Approximate values from a learned model for real and hypothetical materials (not calculations):

Ag2GaAlO4 in I-4
functional: ML-r²SCAN
max. phonon frequency: 829 cm⁻¹

cubic rubidium perchlorate in #216
functional: ML-r²SCAN
magnetic moment per atom: 0.001 μB/atom

monoclinic Ga₂Fe₃C₄ in #12
functional: ML-r²SCAN
max. phonon frequency: 1091 cm⁻¹

CB2N5Rb in C2
functional: ML-r2SCAN+rVV10
cohesive energy: 5.82 eV per atom

trigonal Pt₁₂Y₂Si₇ in #147
functional: ML-r²SCAN
bulk modulus divided by modulus of rigidity: 3.85

rhombohedral Bi₃BS₆ in #148, 300 K
functional: ML-r2SCAN+rVV10
median mean free path of heat carriers: 16.7 nm

MnTi2NiIr2Al3 in Amm2
functional: ML-r²SCAN
real part of the dielectric constant at a wavelength of 633 nm: 4.7

rhombohedral CuGeAsS in #160, Ga_{Ge}
functional: ML-HSE06
remark: further charges may be stable
acceptor level (0/-) below E_c: 0.38 eV

CoSn2F11 in Ibam
functional: ML-r2SCAN+U
mean sound velocity v_m: 3.21 km/s

orthorhombic Ti₄Si₈PdRh₃ in #63
functional: ML-r²SCAN
CIELAB lightness: 76.8

tetragonal OsBaAsF in #129
functional: ML-r²SCAN
wavelength of the reflectance dip: 427 nm

orthorhombic Fe₄MnV₅ in #27
functional: ML-r²SCAN
estimated SOC-corrected band gap: 0.00 eV